ML estimates for possibly hypothetical materials (not first-principles results).

ML-HSE06 hybrid DFT predicts that the Li_Ca defect in grossite (Al4CaO7) (remark: further charges may be stable) has a transition level ε(−1/0) measured from the VBM of 0.67 eV. ML-r2SCAN with HSE06 band edges gives the V_O defect in CaSrB2O5 in P21/c (remark: further charges may be stable) a transition level ε(−1/0) measured from the VBM of 5.98 eV. ML-r2SCAN with HSE06 band edges gives Ag vacancy in BaAg2MgV2O8 in P-3 (remark: further charges may be stable) a transition level ε(−1/0) measured from the VBM of 0.93 eV. ML-r2SCAN with HSE06 band edges gives the Be_B defect in BaB2O4 in Pbcn (remark: further charges may be stable) a transition level ε(−1/0) measured from the VBM of 1.80 eV. ML-r2SCAN with HSE06 band edges predicts that Ti on Al's site in GaAlP2 in R3m (remark: further charges may be stable) has a transition level ε(−1/0) measured from the VBM of 1.96 eV. ML-r2SCAN with HSE06 band edges predicts that Ge vacancy in AlGeAs in P3m1 (remark: further charges may be stable) has a transition level ε(−1/0) measured from the VBM of 0.57 eV. ML-HSE06 hybrid DFT gives the Fe_Ge defect in AlSr2GeP in P21/m (remark: further charges may be stable) a transition level ε(−1/0) measured from the VBM of 0.50 eV. ML-HSE06 hybrid DFT predicts that Sn-site vanadium in copper zinc tin selenide Cu2ZnSnSe4 in I-4 (remark: further charges may be stable) has a transition level ε(−1/0) measured from the VBM of 0.20 eV. ML-DD-RSH-CAM gives the Sb_S defect in indium sulfide InS in P63/mmc (remark: further charges may be stable) a transition level ε(−1/0) measured from the VBM of 0.91 eV. ML-r2SCAN with HSE06 band edges predicts that F vacancy in Ag3TiF7 in R3m (remark: further charges may be stable) has a transition level ε(−1/0) measured from the VBM of 2.97 eV. ML-r2SCAN+rVV10 with HSE06 band edges predicts that Mg on In's site in AgInGeTe4 in I-4 (remark: further charges may be stable) has a transition level ε(−1/0) measured from the VBM of 0.02 eV. ML-DD-RSH-CAM gives the Al_Sb defect in SbAsO4 in P21/m (remark: further charges may be stable) a transition level ε(−1/0) measured from the VBM of 4.17 eV. ML-DD-RSH-CAM gives the P_S defect in ordered CuIn0.5Ga0.5S2 in I-4 (remark: further charges may be stable) a transition level ε(−1/0) measured from the VBM of 1.33 eV. ML-DD-RSH-CAM predicts that the H_i defect in yttrium tungsten nitride YWN3 in C2/c (remark: further charges may be stable) has a transition level ε(−1/0) measured from the VBM of 3.33 eV. ML-HSE06 hybrid DFT predicts that the N_O defect in gallium indium oxide GaInO3 in R32 (remark: further charges may be stable) has a transition level ε(−1/0) measured from the VBM of 2.19 eV. ML-r2SCAN with HSE06 band edges predicts that the Be_Ca defect in calcium beryllium phosphide CaBe5P4 in P21/c (remark: further charges may be stable) has a transition level ε(−1/0) measured from the VBM of 1.16 eV. ML-r2SCAN with HSE06 band edges gives the V_H defect in CaHF13Sb2 in P21/c (remark: further charges may be stable) a transition level ε(−1/0) measured from the VBM of 3.22 eV. ML-HSE06 hybrid DFT gives the In_Zn defect in TaZnO3F in P-1 (remark: further charges may be stable) a transition level ε(−1/0) measured from the VBM of 4.80 eV. ML-HSE06 hybrid DFT predicts that the La_Ti defect in calcium lanthanum titanium oxide CaLa2TiO6 in R3 (remark: further charges may be stable) has a transition level ε(−1/0) measured from the VBM of 0.79 eV. ML-DD-RSH-CAM predicts that the F_Te defect in Zn3O2Te in Cc (remark: further charges may be stable) has a transition level ε(−1/0) measured from the VBM of 1.92 eV. ML-HSE06 hybrid DFT predicts that the Li_Mg defect in Al2MgGeN4 in I-42m (remark: further charges may be stable) has a transition level ε(−1/0) measured from the VBM of 1.01 eV. ML-r2SCAN with HSE06 band edges predicts that the Mg_Y defect in yttrium scandium oxide YSc3O6 in Ia-3 (remark: further charges may be stable) has a transition level ε(−1/0) measured from the VBM of 0.93 eV. ML-HSE06 hybrid DFT gives the Se_As defect in ZnSrAsF in P4/nmm (remark: further charges may be stable) a transition level ε(−1/0) measured from the VBM of 1.59 eV. ML-r2SCAN+rVV10 with HSE06 band edges gives the Li_Mg defect in ordered Mg0.25Zn0.75Se in P-4m2 (remark: further charges may be stable) a transition level ε(−1/0) measured from the VBM of 0.35 eV. ML-HSE06 hybrid DFT gives the N_Se defect in In2Se2S in I41md (remark: further charges may be stable) a transition level ε(−1/0) measured from the VBM of 1.13 eV. ML-HSE06 hybrid DFT predicts that the Al_Si defect in Si2CN4 in Aea2 (remark: further charges may be stable) has a transition level ε(−1/0) measured from the VBM of 0.74 eV. ML-HSE06 hybrid DFT gives the Fe_Hf defect in erbium hafnium sulfide Er2HfS5 in Pnma (remark: further charges may be stable; 4f levels left out) a transition level ε(−1/0) measured from the VBM of 0.27 eV. ML-r2SCAN with HSE06 band edges gives P vacancy in Ag3Sn2Pt3P6 in I-43m (remark: further charges may be stable) a transition level ε(−1/0) measured from the VBM of 0.06 eV. ML-r2SCAN+rVV10 with HSE06 band edges gives the Li_Cd defect in silver cadmium gallium selenide AgCd2GaSe4 in I-42m (remark: further charges may be stable) a transition level ε(−1/0) measured from the VBM of 0.08 eV. ML-HSE06 hybrid DFT gives the Pr_O defect in majindeite (Mo3Mg2O8) (remark: further charges may be stable; 4f levels left out) a transition level ε(−1/0) measured from the VBM of 2.17 eV. ML-r2SCAN with HSE06 band edges predicts that the C_O defect in AgSO3F in P21 (remark: further charges may be stable) has a transition level ε(−1/0) measured from the VBM of 2.57 eV. ML-r2SCAN with HSE06 band edges predicts that N on O's site in SrSO4 in Pnma (remark: further charges may be stable) has a transition level ε(−1/0) measured from the VBM of 2.73 eV.